Ag₉CoV₂ (P4/mmm, no. 123)
functional: ML-DFT (r2SCAN)
predicted band gap Eg: 0.00 eV

H₃₂C₂₁N₃O₅ (P1̄, no. 2)
functional: ML-r2SCAN+rVV10
predicted band gap Eg: 2.28 eV

BiSn (P2₁/m, no. 11)
functional: ML-r2SCAN+rVV10
predicted band gap Eg: 0.00 eV

BiBaO₃ (Pm3̄m, no. 221)
functional: ML-r2SCAN+rVV10
predicted band gap Eg: 0.00 eV

Cu₂Au₅Hf (I4/mmm, no. 139)
functional: ML-DFT (r2SCAN)
predicted band gap Eg: 0.00 eV

Cu₃TiSi₃ (P6/mmm, no. 191)
functional: ML-DFT (r2SCAN)
predicted band gap Eg: 0.00 eV

Pb₆SeO₆F₆ (P6₃, no. 173)
functional: ML-DFT (r2SCAN)
predicted band gap Eg: 3.89 eV

Pt₂RuFe₂Zn₂Y₂ (Cm, no. 8)
functional: ML-DFT (r2SCAN)
predicted band gap Eg: 0.00 eV